Estimates for ideal, clean interfaces

ML-r²SCAN+rVV10 predicts that a film of orthorhombic W<sub>2</sub>C(101) on cubic LaPb<sub>3</sub>(111) has an interface separation energy of 2.67 J m⁻².

ML-r²SCAN+rVV10 predicts that Ca(111) on a C40-structured TaSi<sub>2</sub>(0001) substrate (remark: this method has passed no lab check, and failed one on pairs that react) has a work of interfacial separation per unit area of 2.41 J m⁻².

ML-r²SCAN+rVV10 predicts that a film of hexagonal Hf(10-10) on orthorhombic LaRh(010) has an interface separation energy of 2.6 J m⁻².

ML-r²SCAN+rVV10 predicts that P6/mmm AlB2(10-12) on Fm-3m TiC(100) has an interface separation energy of 3.17 J m⁻².

ML-r²SCAN+rVV10 gives a film of orthorhombic Ba<sub>3</sub>P<sub>4</sub>(110) on cubic InP(110) an interface separation energy of 0.71 J m⁻².

ML-r²SCAN+rVV10 gives a film of tetragonal Ta<sub>2</sub>Si(101) on rock-salt NdS(100) an interface separation energy of 1.92 J m⁻².

ML-r²SCAN+rVV10 predicts that a film of tetragonal Ti<sub>2</sub>N(110) on orthorhombic Ca<sub>3</sub>GeO(110) (remark: this method failed a lab check: work of separation) has an interface separation energy of 1.53 J m⁻².

ML-r²SCAN+rVV10 predicts that a film of hexagonal MgTe(10-10) on rhombohedral Bi<sub>2</sub>Te<sub>3</sub>(0001) has an interface separation energy of 0.33 J m⁻².